Estimates from a network trained on simulations for possibly hypothetical materials (not first-principles results)

With ML-HSE, we obtain for chlorine at the sulfur position (Cl<sub>S</sub>) in P<sub>2</sub>S<sub>7</sub> (space group #14) (remark: further charges may be stable) a trap depth E<sub>c</sub> − E<sub>t</sub> (+1/0) of 1.35 eV.
With ML-r²SCAN, we obtain for BaLaTi<sub>2</sub>Mn<sub>2</sub>Pd<sub>2</sub>O<sub>14</sub> (space group #123) a total magnetic moment per atom of 0.001 μB/atom.
Calculations on La<sub>2</sub>Rh<sub>3</sub>BiSi<sub>4</sub> (space group #115) with ML-r²SCAN yield a cell volume per atom of 19.2 Å^3/atom.
Calculations on Pbcn W2C(101) on P6422 TaSi2(0001), fit 2 with ML-r²SCAN+rVV10 yield a minimum interfacial distance of 2.14 Å.
With ML-r²SCAN+rVV10 shifted to the HSE06 gap, we obtain for Cs<sub>2</sub>K<sub>6</sub>P<sub>2</sub>Se<sub>6</sub>S<sub>7</sub> (space group #6) an Abbe number of 13.1.
Calculations on CaTaVAl<sub>2</sub> (space group #119) with ML-r²SCAN yield an abs. cross section per particle volume (small sphere in water, 700–1350 nm) of 5.03 μm²/μm³.
Calculations on a (011)-oriented surface of Na<sub>4</sub>SrBe<sub>4</sub>Fe<sub>2</sub>O<sub>10</sub> (space group #14) (from the bulk band edges) with ML-r²SCAN+U yield an electron affinity of 1.72 eV.
With ML-r²SCAN, we obtain for K2As (space group P-62c) a calculated density of 2.41 g cm⁻³.
With ML-r²SCAN+rVV10 and r²SCAN, we obtain for MgGa<sub>2</sub>Te<sub>3</sub>S (space group #1) a maximum longitudinal piezoelectric voltage coefficient of 42 mV m/N.
With ML-r²SCAN, we obtain for Hf2Ir3Si (space group R-3m) a calculated density of 16.9 g cm⁻³.
With ML-r²SCAN, we obtain for Ca<sub>3</sub>Br<sub>7</sub>O<sub>11</sub> (space group #38) a DOS(E<sub>F</sub>) of 0.126 per eV per atom.
With ML-HSE, we obtain for AgAuTeO<sub>3</sub> (space group #11) an index of refraction (n) of 2.31.
With ML-r²SCAN, we obtain for La<sub>4</sub>Y<sub>2</sub>GePt<sub>3</sub>Au<sub>6</sub> (space group #115) a solar absorptance α<sub>s</sub> (opaque) of 42.6 %.
Calculations on HgCdS<sub>2</sub> (space group #122) with ML-r²SCAN yield a max. energy harvesting FoM of 2.86 GPa.
Calculations on Na4MgZn3Ga4F24 (space group C2/c) with ML-r²SCAN yield a vibrational contribution to the free energy at 1000 K of -280 meV/atom.
Calculations on SrSc<sub>4</sub>Se<sub>5</sub> (space group #166) with ML-r²SCAN yield an Im ε<sub>inter</sub> at ħω = 5 eV of 7.72.